Values estimated by a neural network for possibly hypothetical materials

crystal & space group & method & largest harvesting figure [GPa] \\
\hline
In2GeSe & I-42d, no. 122 & ML-r²SCAN & 0.20 \\
SnBi5P3Se2S3 & P1 & ML-r²SCAN & 1.04 \\
ScIn17N18 & R3m, no. 160 & ML-r²SCAN & 2.49 \\
Ag2Ca3Ta2O9 & R32, no. 155 & ML-r²SCAN & 0.90 \\
AgAl5S8 & P-4m2, no. 115 & ML-r2SCAN+rVV10 and r2SCAN & 0.40 \\
Cd3HgS4 & P-43m & ML-r²SCAN & 2.27 \\
CuAl5Se8 & C2 & ML-r2SCAN+rVV10 and r2SCAN & 0.13 \\
PbAlTe2 & P-4, no. 81 & ML-r2SCAN+rVV10 and r2SCAN & 1.56 \\
BeIn4P4Te & R3m & ML-r2SCAN+rVV10 and r2SCAN & 0.04 \\
CsDySiSe4 & P212121, no. 19 & ML-r2SCAN+rVV10 and r2SCAN & 0.02 \\
ThCdCo3P2S10 & Pmn21, no. 31 & ML-r2SCAN+U and HSE06 & 1.03 \\
Ag2CdGeTe2S2 & C2, no. 5 & ML-r2SCAN+rVV10 and r2SCAN & 0.88 \\
Ca3CdBiSbO & I4mm, no. 107 & ML-r2SCAN+rVV10 and r2SCAN & 0.45 \\
NaSm3GeS7 & P63, no. 173 & ML-r²SCAN & 9.47 \\
NaSm3SiS7 & P63, no. 173 & ML-r²SCAN & 5.36 \\
Cs3Er3Si3MoS14 & P212121, no. 19 & ML-r2SCAN+rVV10 and r2SCAN & 0.11 \\